monoclinic Cs4NaVWO4F8 [P21/m], (001) surface by ML-r2SCAN+rVV10 => surface energy γ 0.29 J/m2
rhombohedral In4GaZn5 [R-3m], (01-15) surface by ML-r²SCAN => surface energy γ 0.48 J/m2
tetragonal Y3TeAsRh [P4/mmm], (100) surface by ML-r2SCAN+rVV10 => surface energy γ 0.97 J/m2
tetragonal Th6Zr7N10O5 [I-4m2], (110) surface by ML-r²SCAN => surface energy γ 1.47 J/m2